Surrogate-model predictions

{"compound": "polar orthorhombic hafnium oxide", "space_group": "Pca2₁", "system": "defect pair of a F substitutional on O and a P substitutional on Hf", "method": "ML-predicted HSE06 hybrid DFT", "association energy (neutral defects, isolated defects minus complex) [eV]": 2.34}
{"compound": "4H-silicon carbide", "space_group": "P6₃mc", "system": "defect pair of an As substitutional on C and a Ge substitutional on Si", "method": "ML-predicted HSE06 hybrid DFT", "association energy (neutral defects, isolated defects minus complex) [eV]": -0.09}